At the ML-HSE06 hybrid DFT level, LiAs (P21/c) shows an ε∞ of 11.
At the ML-HSE06 hybrid DFT level, PH4NaBeF4 (Pna2_1) shows an ε∞ of 1.9.
According to ML-r²SCAN and r²SCAN+rVV10, RbKFe2Se4 (C2) has an ε∞ of 5.8.
At the ML-HSE06 hybrid DFT level, HoY2H6Br2ClO6 (C2) shows an ε∞ of 3.1.
According to ML-HSE06 hybrid DFT, ZrSrBaSiF12 (R-3m) has an ε∞ of 2.2.
At the ML-r²SCAN and HSE06 level, Y2B4O9 (P-1) shows an ε∞ of 3.2.
According to ML-HSE06 hybrid DFT, Se2Au (C2) has an ε∞ of 13.
At the ML-r2SCAN meta-GGA level, Cs4BaSr3As4O12 (P3) shows an electronic part of the relative permittivity at the r²SCAN level of 3.1.